The numbers that follow are not calculations or measurements: all are machine-learned estimates of what the specified method would give. Some random noise has been added.

For a vacant site bordered by four B in substitutional positions in Si (Fd-3m) with an extra Mn atom between lattice sites attached, the trapping energy (energy released when the neutral cluster binds one more neutral interstitial) at the ML-HSE06 level of theory is 2.13 eV.
In this work, the work of separation after relaxation for the Ni(111)/tetragonal zirconia-type ZrO2(001) boundary decorated with 7.7 atoms of Cl per square nanometre (remark: this method failed a lab check: a work of adhesion's change between two substrates) at the ML-r2SCAN+rVV10 level is 0.47 J/m2.
The short answer is that the ML-HSE06 binding energy (neutral pair relative to its separate neutral parts, positive if bound) for Pd at a site normally held by Ti in the first coordination shell of interstitial S in TiO2 (P42/mnm) is 2.49 eV.
In the case of the defect in germanium made by adding one C atom in an interstitial position to the dopant-decorated vacancy Be2V, the trapping energy (energy released when the neutral cluster binds one more neutral interstitial) from ML-HSE06 is about 4.07 eV.
For the association energy (energy released on pairing, with all species neutral) of the first-neighbour pair formed by substitutional Te on the S site and one Fe atom in an interstitial position in ZnS, ML-HSE06 yields 0.58 eV.
The ML-HSE06 prediction for the complex binding energy (sum of the two neutral formation energies minus that of the neutral pair) of the nearest-neighbour configuration of the V_O defect and substitutional Cd on the Ge site in GeO2 (P42/mnm) is 4.27 eV.
Next is the vacancy-dopant cluster ZnV in germanium after capturing Al at an interstitial site, where ML-HSE06 puts the interstitial binding energy (relative to the existing neutral cluster and a distant neutral interstitial, positive if bound) at about 4.8 eV.
When a pair of adjacent defects in InGaAs2 (P-4m2) comprising Sb occupying one As site and the O interstitial is treated with ML-HSE06, the pair dissociation energy (energy needed to split the neutral pair into isolated neutral defects) is 0.4 eV.
This section concerns Cu(111) in contact with X1 oxyorthosilicate-type La2SiO5(100) across an interface containing Cr at 6.7 atoms per nm² (remark: not checked against measurements), whose work of separation in ML-r2SCAN is 1.12 J/m².
For the complex binding energy (sum of the two neutral formation energies minus that of the neutral pair) for the C-on-Si substitution immediately neighbouring Ba at a site normally held by Si in silicon, the ML-HSE06 value is 1.6 eV.
If ML-HSE06 is used for the Zn interstitial as a nearest neighbour of an interstitial Nb atom in silicon (remark: all defects neutral), the resulting defect-defect binding energy is about 1.0 eV.
The segregation energy per dopant atom obtained with ML-r2SCAN for the Pt interstitial at the interface that Ge(001) forms with CoSi2 (fluorite type) (remark: an idealized interface) is -2.2 eV.
